Task: estimate the ML-r²SCAN result for Ca8Ir2Al (P6/mmm).
Answer: square root of the mean-square Fermi velocity 3.48 ×10⁵ m/s

Q: What does ML-r²SCAN give for Cd2B9N9 (P-1)?
A: The square root of the mean-square Fermi velocity is 5.38 ×10⁵ m/s.

Q: What does ML-r²SCAN give for Lu5Bi7Pt2 (P63/mcm)?
A: The square root of the mean-square Fermi velocity is 5.27 ×10⁵ m/s.

Task: estimate the ML-r²SCAN result for ZrAl2ZnCo11 (Cmc21).
Answer: square root of the mean-square Fermi velocity 2.44 ×10⁵ m/s